Estimated by a model fitted to DFT

According to ML-estimated DFT-HSE06, Mo migration by the interstitial mechanism in ZrO2 (P21/c) (monoclinic, charge +3) has a migration barrier of 2.43 eV.

At the ML-predicted DFT-r2SCAN level, Pd migration by the interstitial mechanism in GeO2 (P42/mnm) (rutile, charge +2) shows a migration barrier of 1.06 eV.

At the ML-DFT-r2SCAN level, F_{i} diffusion in ZnS (zinc sulphide) (F-43m) (zinc-blende, singly negative) shows a migration barrier of 1.16 eV.

According to ML-estimated DFT-r2SCAN, Ga migration by the interstitial mechanism in C (Fd-3m) (diamond-cubic, charge +3) has a migration barrier of 2.36 eV.

According to estimated DFT-HSE06, Hf migration by the interstitial mechanism in WSe2 (P63/mmc) (bulk 2H, charge +4) has a migration barrier of 1.68 eV.

At the ML-DFT-r2SCAN level, Zn migration by the interstitial mechanism in AlAs (F-43m) (zinc-blende, charge +2) shows a migration barrier of 0.51 eV.

At the estimated DFT-r2SCAN level, diffusion of the As_{Sc}-V_{Sc} complex in Sc2O3 (scandia) (Ia-3) (bixbyite, triply negative) shows a migration barrier of 2.52 eV.

At the surrogate DFT-HSE06 level, Re_{i} diffusion in HfZrO4 (HZO) (Pc) (ordered ferroelectric, doubly positive) shows a migration barrier of 2.62 eV.

According to ML-predicted DFT-r2SCAN, diffusion of the Cu_{Zn}-V_{Zn} complex in ZnTe (zinc telluride) (F-43m) (zinc-blende, triply negative) has a migration barrier of 1.39 eV.

According to ML-predicted DFT-HSE06, Br_{i} diffusion in WS2 (tungsten disulfide) (P63/mmc) (bulk 2H, singly negative) has a migration barrier of 1.11 eV.

According to surrogate DFT-r2SCAN, N_{i} diffusion in SiC (silicon carbide) (P63mc) (4H, doubly negative) has a migration barrier of 2.26 eV.

At the ML-estimated DFT-HSE06 level, Sb_{i} diffusion in CdTe (cadmium telluride) (F-43m) (zinc-blende, singly negative) shows a migration barrier of 0.78 eV.